Machine-learning estimates (not calculations)

| Crystal | Theory | Remark | Schottky barrier height for electrons [eV] |
|---|---|---|---|
| silicon(111) contacted by Nb3Se4 | ML-r²SCAN with HSE06 band edges | this method failed a lab check | 0.38 |
| CaAu5 on GaN(0001) | ML-r²SCAN with HSE06 band edges | this method failed a lab check | 1.06 |
| Ti3Sb on AlAs(001) | ML-r²SCAN with HSE06 band edges | this method failed a lab check | 0.74 |
| silicon(111) contacted by NbNi3, with As segregation | ML-r²SCAN with HSE06 band edges | this method failed a lab check | 0.44 |
| 6H-SiC(000-1) contacted by magnesium | ML-r²SCAN with HSE06 band edges | this method failed a lab check | 1.07 |
| Ag3Sb on GaSb(001) | ML-r²SCAN with HSE06 band edges | this method failed a lab check | 0.46 |
| N-terminated diamond(001) contacted by scandium monogermanide | ML-r²SCAN with HSE06 band edges | this method failed a lab check | 3.44 |
| F-terminated diamond(110) contacted by NiZn | ML-r²SCAN with HSE06 band edges | this method failed a lab check | 0.72 |
| gallium nitride (10-10) contacted by Cu2As | ML-r²SCAN with HSE06 band edges | this method failed a lab check | 1.19 |
| WIr on AlN(10-10) | ML-r²SCAN with HSE06 band edges | this method failed a lab check | 2.99 |
| Pd2Ga on N-terminated diamond(001) | ML-r²SCAN with HSE06 band edges | this method failed a lab check | 3.29 |
| germanium(001) contacted by zirconium digermanide | ML-r²SCAN with HSE06 band edges | this method failed a lab check | 0.53 |
| Pd2Ge on GaN(0001) | ML-r²SCAN with HSE06 band edges | this method failed a lab check | 1.15 |
| aluminum nitride (0001) contacted by VRh3 | ML-r²SCAN with HSE06 band edges | this method failed a lab check | 3.31 |
| zinc oxide (000-1) contacted by copper diselenide | ML-r²SCAN with HSE06 band edges | this method failed a lab check | 1.71 |
| Zr3Ir on ZnS(001) | ML-r²SCAN with HSE06 band edges | this method failed a lab check | 0.96 |
| diamond(001) contacted by tungsten disilicide | ML-r²SCAN with HSE06 band edges | this method failed a lab check | 4.49 |
| Mo5Si3 on InGaP2(001) | ML-r²SCAN with HSE06 band edges | this method failed a lab check | 0.82 |
| zinc telluride (110) contacted by BePd | ML-r²SCAN with HSE06 band edges | this method failed a lab check | 1.06 |
| AlGaN2(0001) contacted by pentatantalum trisilicide | ML-r²SCAN with HSE06 band edges | this method failed a lab check | 1.73 |
| Ga2AsSb(110) contacted by chromium diboride | ML-r²SCAN with HSE06 band edges | this method failed a lab check | 0.02 |
| c-BN(001) contacted by V2Ga5 | ML-r²SCAN with HSE06 band edges | this method failed a lab check | 3.06 |
| 3C-SiC(110) contacted by nickel arsenide | ML-r²SCAN with HSE06 band edges | this method failed a lab check | 0.62 |
| ScAs on α-Ga2O3(0001) | ML-r²SCAN with HSE06 band edges | this method failed a lab check | 0.41 |
| gallium antimonide (001) contacted by ZrIr3 | ML-r²SCAN with HSE06 band edges | this method failed a lab check | 0.41 |
| aluminum nitride (0001) contacted by NiBi2 | ML-r²SCAN with HSE06 band edges | this method failed a lab check | 2.29 |
| AlGaN2(10-10) contacted by VNi2 | ML-r²SCAN with HSE06 band edges | this method failed a lab check | 1.69 |
| gallium nitride (0001) contacted by Ti3Pt5 | ML-r²SCAN with HSE06 band edges | this method failed a lab check | 0.70 |
| LuB2 on β-Ga2O3(-201) | ML-r²SCAN with HSE06 band edges | this method failed a lab check | -0.31 |
| 4H-SiC(000-1) contacted by MoAl5 | ML-r²SCAN with HSE06 band edges | this method failed a lab check | 2.30 |
| O-terminated diamond(001) contacted by HfGe | ML-r²SCAN with HSE06 band edges | this method failed a lab check | 3.00 |
| NbCrN on AlN(10-10) | ML-r²SCAN with HSE06 band edges | this method failed a lab check | 2.77 |